Approximate values from a learned model for real and hypothetical materials

With ML-r²SCAN shifted to the HSE06 gap, we obtain for La$_3$IrO$_7$ (Cmcm, orthorhombic) a lowest photon energy with direct absorption coefficient α$_{dir}$ ≥ 1 μm⁻¹ of 1.65 eV.
With ML-r²SCAN shifted to the HSE06 gap, we obtain for LiCuPbO$_4$ (C2/m, monoclinic) a lowest photon energy with direct absorption coefficient α$_{dir}$ ≥ 1 μm⁻¹ of 2.50 eV.
With ML-r²SCAN shifted to the HSE06 gap, we obtain for Ca$_2$Zr$_4$Be$_6$Sn$_3$PbO$_{24}$ (P2$_1$/c, monoclinic) a lowest photon energy with direct absorption coefficient α$_{dir}$ ≥ 1 μm⁻¹ of 4.22 eV.
With ML-r²SCAN+rVV10 shifted to the HSE06 gap, we obtain for CsAuSe (P2/c) a lowest photon energy with direct absorption coefficient α$_{dir}$ ≥ 1 μm⁻¹ of 2.90 eV.
With ML-r²SCAN shifted to the HSE06 gap, we obtain for Ba$_3$InN$_3$ (I-4m2, tetragonal) a lowest photon energy with direct absorption coefficient α$_{dir}$ ≥ 1 μm⁻¹ of 1.33 eV.
With ML-r²SCAN+rVV10 shifted to the HSE06 gap, we obtain for C$_{14}$H$_{22}$La$_2$N$_6$O$_{12}$ (P-1, triclinic) a lowest photon energy with direct absorption coefficient α$_{dir}$ ≥ 1 μm⁻¹ of 4.96 eV.
Calculations on Mg$_2$TiCo$_4$F$_{15}$ (F-43m, cubic) with ML-r²SCAN+U shifted to the HSE06 gap yield a lowest photon energy with direct absorption coefficient α$_{dir}$ ≥ 1 μm⁻¹ of 4.65 eV.
With ML-r²SCAN shifted to the HSE06 gap, we obtain for ordered K$_{0.5}$Li$_{0.5}$Al$_{0.25}$Ga$_{0.75}$H$_4$ (P4/mmm, tetragonal) a lowest photon energy with direct absorption coefficient α$_{dir}$ ≥ 1 μm⁻¹ of 5.63 eV.
With ML-r²SCAN+rVV10 shifted to the HSE06 gap, we obtain for Sn$_{14}$H$_{17}$V$_3$O$_4$S (P-1, triclinic) a lowest photon energy with direct absorption coefficient α$_{dir}$ ≥ 1 μm⁻¹ of 1.82 eV.
Calculations on C$_{20}$H$_{24}$F$_6$N$_6$O$_2$Si (P-1, triclinic) with ML-r²SCAN+rVV10 shifted to the HSE06 gap yield a lowest photon energy with direct absorption coefficient α$_{dir}$ ≥ 1 μm⁻¹ of 4.13 eV.
Calculations on B$_{24}$H$_{24}$CoN$_6$O$_4$ (P-1, triclinic) with ML-r²SCAN+rVV10 shifted to the HSE06 gap yield a lowest photon energy with direct absorption coefficient α$_{dir}$ ≥ 1 μm⁻¹ of 4.35 eV.
Calculations on As$_{15}$H$_{11}$FN$_2$O$_3$Ba (P-1, triclinic) with ML-r²SCAN+rVV10 shifted to the HSE06 gap yield a lowest photon energy with direct absorption coefficient α$_{dir}$ ≥ 1 μm⁻¹ of 1.76 eV.
With ML-r²SCAN shifted to the HSE06 gap, we obtain for ZrNbCdF11 (I41/amd) a lowest photon energy with direct absorption coefficient α$_{dir}$ ≥ 1 μm⁻¹ of 6.96 eV.
With ML-r²SCAN shifted to the HSE06 gap, we obtain for Sc$_3$O$_5$ (P-1, triclinic) a lowest photon energy with direct absorption coefficient α$_{dir}$ ≥ 1 μm⁻¹ of 5.07 eV.
With ML-r²SCAN shifted to the HSE06 gap, we obtain for Bi$_4$P$_2$O$_{11}$ (P-1, triclinic) a lowest photon energy with direct absorption coefficient α$_{dir}$ ≥ 1 μm⁻¹ of 4.74 eV.
With ML-r²SCAN+U shifted to the HSE06 gap, we obtain for Ba2MnSe2F14 (C2/c) a lowest photon energy with direct absorption coefficient α$_{dir}$ ≥ 1 μm⁻¹ of 4.93 eV.
Calculations on Mn(ClO4)2 (R-3) with ML-r²SCAN+rVV10 shifted to the HSE06 gap yield a lowest photon energy with direct absorption coefficient α$_{dir}$ ≥ 1 μm⁻¹ of 5.11 eV.
With ML-r²SCAN shifted to the HSE06 gap, we obtain for BaSi$_4$O$_9$ (I-4, tetragonal) a lowest photon energy with direct absorption coefficient α$_{dir}$ ≥ 1 μm⁻¹ of 7.47 eV.
Calculations on RbGa$_2$VO$_6$ (C2/c, monoclinic) with ML-r²SCAN shifted to the HSE06 gap yield a lowest photon energy with direct absorption coefficient α$_{dir}$ ≥ 1 μm⁻¹ of 4.93 eV.
Calculations on Cs$_2$KBi$_2$Cl$_9$ (P321, trigonal) with ML-r²SCAN+rVV10 shifted to the HSE06 gap yield a lowest photon energy with direct absorption coefficient α$_{dir}$ ≥ 1 μm⁻¹ of 3.97 eV.
With ML-r²SCAN+rVV10 shifted to the HSE06 gap, we obtain for C$_4$Cu$_2$N$_2$NiO$_5$S (P2$_1$, monoclinic) a lowest photon energy with direct absorption coefficient α$_{dir}$ ≥ 1 μm⁻¹ of 2.35 eV.
Calculations on Rb$_3$Sc$_3$TiS$_8$ (R-3m, rhombohedral) with ML-r²SCAN+rVV10 shifted to the HSE06 gap yield a lowest photon energy with direct absorption coefficient α$_{dir}$ ≥ 1 μm⁻¹ of 2.07 eV.
Calculations on Rb$_2$AlTe$_4$ (C2/m, monoclinic) with ML-r²SCAN+rVV10 shifted to the HSE06 gap yield a lowest photon energy with direct absorption coefficient α$_{dir}$ ≥ 1 μm⁻¹ of 1.92 eV.
Calculations on Sr$_4$FeO$_6$ (R-3c, rhombohedral) with ML-r²SCAN+U shifted to the HSE06 gap yield a lowest photon energy with direct absorption coefficient α$_{dir}$ ≥ 1 μm⁻¹ of 1.95 eV.